# Predictions of a model fitted to DFT for materials that may not exist (not simulated directly)

With an ML model of the study of a defect (r²SCAN, against HSE06's band edges), we obtain for oxygen on the tellurium site in ordered Al2CTe0.5S0.5 (space group I-4) (remark: further charges may be stable) a defect formation energy at mid-gap under the most favorable growth conditions of 2.30 eV.

With ML-r2SCAN, we obtain for a solid solution of zirconium in nickel at a temperature of 750 K a grain-boundary segregation free energy ΔG_seg of -1.12 eV.